Calculated results with some random noise added

2H-tungsten disulfide in P6₃/mmc, Cl substituting for S paired with Mo substituting for W
functional: approximate HSE06
binding energy Eb for Cl(S)⁰ + Mo(W)⁰ → (Cl(S)-Mo(W))⁰ (> 0 is attractive): 0.12 eV

wurtzite beryllium oxide in P6₃mc, diffusion of Be-site Cd via Be vacancies, q=-2
functional: approximate HSE06
migration barrier in the (0 0 1) plane: 1.87 eV

beta-gallium oxide, Fe substituting for Ga paired with Li substituting for Ga
functional: approximate HSE06
binding energy Eb for Fe(Ga)⁰ + Li(Ga)⁰ → (Fe(Ga)-Li(Ga))⁰ (> 0 is attractive): 0.14 eV

rhombohedral yttrium oxyfluoride in R3̄m, interstitial Zn (Znᵢ) diffusion, q=0
functional: approximate HSE06
migration barrier in the (0 0 1) plane: 1.03 eV

ferroelectric orthorhombic hafnium oxide, missing O atom
functional: approximate HSE06
(2+/+) level's depth below the conduction band minimum: 2.3 eV

monoclinic HfZrO₄ (HZO) in Pc, Ga substituting for Hf paired with Sr substituting for Hf, chemically ordered alloy
functional: approximate HSE06
remark: the host may rearrange around Ga_Hf–Sr_Hf(0)
binding energy Eb for neutral defects (> 0 is attractive): 1.54 eV

monoclinic InGaZnO₄ (IGZO) in P2/m, Al substituting for Zn paired with a missing O atom, chemically ordered alloy
functional: approximate HSE06
binding energy Eb for Al(Zn)⁺ + V(O)⁰ → (Al(Zn)-V(O))⁺ (> 0 is attractive): -0.43 eV

4H-silicon carbide, vanadium substituting for Si paired with the F interstitial
functional: approximate HSE06
binding energy Eb for vanadium(Si)⁺ + Fᵢ⁻ → (vanadium(Si)-Fᵢ)⁰ (> 0 is attractive): 0.72 eV

Al in Fm-3m, Ru migration by the vacancy mechanism, fcc, on Al's site, paired with a vacancy of Al
functional: approximate r²SCAN
three-dimensional migration energy: 2.31 eV

wurtzite gallium nitride, Ge substituting for Ga paired with the N self-interstitial
functional: approximate HSE06
binding energy Eb for Ge(Ga)⁺ + Nᵢ⁺ → (Ge(Ga)-Nᵢ)²⁺ (> 0 is attractive): -1.2 eV

diamond-cubic germanium, substitutional P paired with the F interstitial
functional: approximate HSE06
binding energy Eb for n-type limit, EF = Ec (> 0 is attractive): 0.3 eV

zinc-blende boron nitride, Mg substituting for B paired with a missing B atom
functional: approximate HSE06
remark: Mg_B–v_B can rearrange into a lower defect
(-/2-) level relative to the valence band maximum: 2.18 eV

cubic C (carbon) in Fd3̄m, substitutional Ge paired with substitutional Mg
functional: approximate HSE06
binding energy Eb for neutral defects (> 0 is attractive): 2.54 eV

zircon-type ZrSiO₄ in I4₁/amd, interstitial F (Fᵢ) diffusion, q=-1
functional: approximate HSE06
[0 0 1] migration barrier: 0.08 eV

zinc-blende ZnS in F4̄3m, diffusion of Zn-site Li via Zn vacancies, q=-3
functional: approximate r²SCAN
remark: The guest and the vacancy have formal charges of one sign, so they may repel, and be kept together only by the definition
three-dimensional migration energy: 0.83 eV

bixbyite indium oxide in Ia3̄, Ge substituting for In paired with Zn substituting for In
functional: approximate HSE06
(+/0) level relative to the valence band maximum: 0.08 eV

HfSiO4 in I41/amd, F on O's site next to Y on Hf's site
functional: approximate HSE06
binding energy Eb for F(O)⁺ + Y(Hf)⁻ → (F(O)-Y(Hf))⁰ (> 0 is attractive): 0.61 eV

ZnTe in F-43m, Zr migration by the interstitial mechanism, zinc-blende, charge +1, unpaired electrons: 3
functional: approximate r²SCAN
remark: The search reached its limit of time before it had tried every likely hop, so a lower path is likelier than usual; If the spin changes on the way, to 1 unpaired electrons, the barrier in r2SCAN could be as low as 1.38 eV
three-dimensional migration energy: 1.68 eV

fcc rhodium in Fm3̄m, interstitial F (Fᵢ) diffusion
functional: approximate r²SCAN
three-dimensional migration energy: 1.32 eV

wurtzite ZnO in P63mc, Cu on Zn's site next to In on Zn's site
functional: approximate HSE06
binding energy Eb for Cu(Zn)⁰ + In(Zn)⁺ → (Cu(Zn)-In(Zn))⁺ (> 0 is attractive): 0.03 eV

sapphire (alumina), Hf substituting for Al paired with a missing Al atom
functional: approximate HSE06
(2-/3-) level relative to the valence band maximum: 7.71 eV

low quartz (silica), P substituting for Si paired with a missing Si atom
functional: approximate HSE06
remark: P_Si–v_Si(-1) has rearranged away from the named sites; the host may rearrange around P_Si–v_Si(-1); P_Si–v_Si(-3) may not be converged
(-/3-) level relative to the valence band maximum: 5.14 eV

ordered zinc-blende InGaAs₂ in P4̄m2, interstitial P (Pᵢ) diffusion, q=+1
functional: approximate r²SCAN
migration barrier in the (0 0 1) plane: 0.84 eV

monoclinic zirconia, Ca substituting for Zr paired with Sr substituting for Zr
functional: approximate HSE06
remark: the host may rearrange around Ca_Zr–Sr_Zr(0); the host may rearrange around Ca_Zr–Sr_Zr(-2)
(0/2-) level's depth below the conduction band minimum: 3.66 eV

2H-MoS2 in P63/mmc, C on S's site next to C on S's site
functional: approximate HSE06
binding energy Eb for C(S)⁰ + C(S)⁰ → (C(S)-C(S))⁰ (> 0 is attractive): 1.11 eV

beta-silicon nitride, Al substituting for Si paired with Ti substituting for Si
functional: approximate HSE06
binding energy Eb for EF = Ev + Eg/2 (> 0 is attractive): 0.16 eV

α-quartz germanium dioxide in P3₁21, oxygen divacancy
functional: approximate HSE06
binding energy Eb for V(O)⁰ + V(O)⁰ → (V(O)-V(O))⁰ (> 0 is attractive): -0.06 eV

bixbyite scandium oxide in Ia3̄, interstitial B (Bᵢ) diffusion, q=+3
functional: approximate r²SCAN
three-dimensional migration energy: 2.16 eV

zinc-blende aluminum arsenide, Te substituting for As paired with a missing As atom
functional: approximate HSE06
remark: Te_As–v_As can rearrange into a lower defect
binding energy Eb for Te(As)⁺ + V(As)⁻ → (Te(As)-V(As))⁰ (> 0 is attractive): 0.63 eV

rhombohedral perovskite lanthanum aluminate, Sr substituting for La paired with a missing O atom
functional: approximate HSE06
binding energy Eb for Sr(La)⁻ + V(O)⁺ → (Sr(La)-V(O))⁰ (> 0 is attractive): 0.26 eV

TiO2 in I41/amd, Mo migration by the interstitial mechanism, anatase, charge +6
functional: approximate HSE06
three-dimensional migration energy: 2.62 eV

rutile tin dioxide in P4₂/mnm, interstitial He (Heᵢ) diffusion, q=0
functional: approximate HSE06
[0 0 1] migration barrier: 0.02 eV